These calculated values have been blurred a little, so none is exact

Formula, Space group, System, Method, Remark, Result
beta-Ga2O3, C2/m, Cl on O's site next to N on O's site, approximate HSE, -, binding energy (positive means attraction) for (Cl_O-N_O)^{0} formed from Cl_O^{+} + N_O^{-} 0.35 eV
sapphire (alumina), -, defect pair of a Ga-for-Al substitution and a Zn-for-Al substitution, approximate HSE, some electrons of Ga_Al–Zn_Al(-3) may be the host's own; some electrons of Ga_Al(-2) may be the host's own, binding energy (positive means attraction) for (Ga_Al-Zn_Al)^{3-} formed from Ga_Al^{2-} + Zn_Al^{-} -0.93 eV
HfO2, Pca21, vacancy of O next to a vacancy of O, approximate HSE, -, binding energy (positive means attraction) for Fermi level at the host's own trapped hole's level -0.22 eV
silicon (Si), -, defect pair of a substitutional Zn dopant and the Si self-interstitial, approximate HSE, Zn_Si–Si_i(0) has rearranged away from the named sites, binding energy (positive means attraction) for (Zn_Si-Si_i)^{0} formed from Zn_Si^{2-} + Si_i^{2+} 3.65 eV